Machine-learning estimates, not calculations

Crystal & Method & Remark & Work of separation [J/m²] \\
\hline
P63/mcm Hf5Si3(10-10) on Pbca ZnSb(100) & ML-r²SCAN+rVV10 & this method failed a lab check: work of separation & 2.46 \\
Fm-3m ThP(100) on Pm-3m Ti3InN(100) & ML-r²SCAN+rVV10 & - & 3.15 \\
film of tetragonal Nb$_{21}$S$_{8}$ (100) on orthorhombic BeSiN$_{2}$ (010) & ML-r²SCAN+rVV10 & this method failed a lab check: work of separation & 2.42 \\
film of hexagonal MgB$_{2}$ (10$\bar{1}$1) on c-BN (110) & ML-r²SCAN+rVV10 & this method failed a lab check: work of separation & 1.14 \\
Cd(0001) on GeO2(0001) (quartz structure) & ML-r²SCAN+rVV10 & this method failed a lab check: a work of adhesion's change between two substrates & 0.42 \\
R-3m La2GeI2(0001) on I4/mmm Bi2O2Se(101) & ML-r²SCAN+rVV10 & - & 0.26 \\
film of cubic NaBr (100) on tetragonal CdSnAs$_{2}$ (100) & ML-r²SCAN+rVV10 & - & 0.19 \\
P63/m Si3N4(10-10) on P-3m1 CaMg2As2(0001) & ML-r²SCAN+rVV10 & - & 2.14 \\
film of tetragonal Mn$_{3}$Ga (001) on cubic CaO (100) & ML-r²SCAN+rVV10 & this method failed a lab check: work of separation & 1 \\
Fddd BaAu2P4(111) on R3m Sb2TeSe2(0001) & ML-r²SCAN+rVV10 & - & 0.6 \\
TiAl (101) on a MoN-terminated MoN (11$\bar{2}$0) (δ-MoN structure) substrate & ML-r²SCAN+rVV10 & this method has passed no lab check, and failed one on pairs that react & 4.23 \\
film of cubic CoAl (100) on tetragonal Zr$_{3}$Ge (100) & ML-r²SCAN+rVV10 & - & 5.2 \\